Learned estimates of DFT results for possibly hypothetical materials (not first-principles results).

Ta5Pt3Bi (P6_3/mcm) / ML-r²SCAN / least unscreened plasma energy over polarisations: 2.20 eV
Nb2S (P4/nmm) / ML-r²SCAN+rVV10 / least unscreened plasma energy over polarisations: 2.25 eV
GaHf3P4 (P3m1) / ML-r²SCAN / least unscreened plasma energy over polarisations: 1.69 eV
Nb2Au3Ru6 (Cmmm) / ML-r²SCAN / least unscreened plasma energy over polarisations: 2.76 eV
Ti4V2Sn3C3 (C2/c) / ML-r²SCAN / least unscreened plasma energy over polarisations: 2.38 eV
ScPt6Ga6 (Immm) / ML-r²SCAN / least unscreened plasma energy over polarisations: 2.64 eV
Ho4AlSi (C2/c) / ML-r²SCAN / least unscreened plasma energy over polarisations: 1.61 eV
SrMg2Ga2Ge2 (R-3m) / ML-r²SCAN / least unscreened plasma energy over polarisations: 2.21 eV
Ba3Pt2 (R-3c) / ML-r²SCAN / least unscreened plasma energy over polarisations: 1.99 eV
Sc5HfSe5 (C2/m) / ML-r²SCAN / least unscreened plasma energy over polarisations: 2.24 eV
InSb11 (P6/mmm) / ML-r²SCAN / least unscreened plasma energy over polarisations: 3.17 eV
SrLa4Zn2Sb10Pt2 (P-4m2) / ML-r²SCAN+rVV10 / least unscreened plasma energy over polarisations: 1.02 eV
Mg2Ni2Ga (C2/c) / ML-r²SCAN / least unscreened plasma energy over polarisations: 3.06 eV
Zr6MnGe2 (P-62m) / ML-r²SCAN / least unscreened plasma energy over polarisations: 1.92 eV
ZnGa9Sb7Pt47 (P4/mmm) / ML-r²SCAN / least unscreened plasma energy over polarisations: 1.70 eV
Y6Cu6Si8Ge (P6_3mc) / ML-r²SCAN / least unscreened plasma energy over polarisations: 1.81 eV
Mg2SnC (P6_3/mmc) / ML-r²SCAN / least unscreened plasma energy over polarisations: 1.47 eV
MgNiIrSn (Fmmm) / ML-r²SCAN / least unscreened plasma energy over polarisations: 4.13 eV
Sr2AuZnNi2 (P-6m2) / ML-r²SCAN / least unscreened plasma energy over polarisations: 2.78 eV
Zr2IrAgB (P4/mmm) / ML-r²SCAN+rVV10 / least unscreened plasma energy over polarisations: 3.57 eV
ZrV3Si2As3 (P6_3mc) / ML-r²SCAN / least unscreened plasma energy over polarisations: 1.73 eV
Sr2In4Ge3Bi (P-4m2) / ML-r²SCAN / least unscreened plasma energy over polarisations: 1.41 eV
Ta2V3Ge (C2/m) / ML-r²SCAN / least unscreened plasma energy over polarisations: 2.47 eV
Y2GaAlGe (Pmmn) / ML-r²SCAN / least unscreened plasma energy over polarisations: 2.39 eV
PdAg3Au (I4mm) / ML-r²SCAN / least unscreened plasma energy over polarisations: 6.85 eV
EuCo2P2 (I4/mmm) / ML-r²SCAN / least unscreened plasma energy over polarisations: 3.33 eV
PtAuZn2 (P-3m1) / ML-r²SCAN / least unscreened plasma energy over polarisations: 6.84 eV
LaNiZnGa2 (Imm2) / ML-r²SCAN / least unscreened plasma energy over polarisations: 4.31 eV
Na8Al3Fe3CoPt9 (I4/mmm) / ML-r²SCAN / least unscreened plasma energy over polarisations: 1.51 eV
Y6Tm3Ga4N4 (Amm2) / ML-r²SCAN / least unscreened plasma energy over polarisations: 1.01 eV
Ba2Zn3In2 (P6_3cm) / ML-r²SCAN / least unscreened plasma energy over polarisations: 2.16 eV
Ca3Mn6Cu2Al (R-3m) / ML-r²SCAN / least unscreened plasma energy over polarisations: 1.70 eV